SrWO₄ (P2₁/c, #14) / ML-r²SCAN (remark: without LO-TO splitting) / highest phonon wavenumber at q = 0 (without LO–TO splitting): 926 1/cm
PbTi₂O₆ (Pbcn, #60) / ML-r2SCANh (remark: without LO-TO splitting) / highest phonon wavenumber at q = 0 (without LO–TO splitting): 810 1/cm
Bi₂Cr₃O₁₂ (C2/m, #12) / ML-r²SCAN (remark: without LO-TO splitting) / highest phonon wavenumber at q = 0 (without LO–TO splitting): 1006 1/cm
Na₂Zr₇N₁₀ (P2₁/m, #11) / ML-r²SCAN (remark: without LO-TO splitting) / highest phonon wavenumber at q = 0 (without LO–TO splitting): 757 1/cm
CaPd(CF₃)₂ (R3̄, #148) / ML-r²SCAN (remark: without LO-TO splitting) / highest phonon wavenumber at q = 0 (without LO–TO splitting): 1423 1/cm
CeHg₂ (P6/mmm, #191) / ML-r²SCAN (remark: without LO-TO splitting) / highest phonon wavenumber at q = 0 (without LO–TO splitting): 130 1/cm
BaLiCo8Bi2Te2O22 (P-1) / ML-r2SCAN+U (remark: without LO-TO splitting) / highest phonon wavenumber at q = 0 (without LO–TO splitting): 724 1/cm
BaTb2CoO5 (Immm) / ML-r2SCAN+U (remark: without LO-TO splitting) / highest phonon wavenumber at q = 0 (without LO–TO splitting): 707 1/cm
Cu2Al2O5 (C2/c) / ML-r²SCAN (remark: without LO-TO splitting) / highest phonon wavenumber at q = 0 (without LO–TO splitting): 786 1/cm
Cd₃Zn₁₂CoSe₁₆ (I4̄3m, #217) / ML-r2SCAN+rVV10 (remark: without LO-TO splitting) / highest phonon wavenumber at q = 0 (without LO–TO splitting): 232 1/cm
Tm₆Cr₂O₁₅ (Ccc2, #37) / ML-r²SCAN (remark: without LO-TO splitting) / highest phonon wavenumber at q = 0 (without LO–TO splitting): 952 1/cm
La₃Nb₄TlS₁₆ (P4₂/mnm, #136) / ML-r²SCAN (remark: without LO-TO splitting) / highest phonon wavenumber at q = 0 (without LO–TO splitting): 465 1/cm